Estimates, from a fitted model

Each compound, then its ML-estimated in-plane lattice constant [Å]
ScOAg2 (Fm-3m, no. 225): 5.64
GdFe9Si4 (I4/mcm, no. 140): 7.6
SbTeP (P4/nmm, no. 129): 4.64
BaPd3S4 (Pm-3n, no. 223): 7.1
Mn23Ni6 (Fm-3m): 5.24
MgEr2O4 (Fd-3m): 9.2
Al2Ti2Sn (P42/mnm): 5.42
Ga2LaSn2 (I4/mmm, no. 139): 4.55